Calculated results with some random noise added

| Formula | Space group | System | Functional | Remark | Charge-state transition level (+1/0) referenced to the VBM [eV] |
|---|---|---|---|---|---|
| monoclinic HfO$_2$ | P2$_1$/c | complex of an indium dopant on a hafnium site and a silicon dopant on a hafnium site | approximate hybrid DFT (HSE06) | the host may rearrange around In_Hf–Si_Hf(+1) | 0.44 |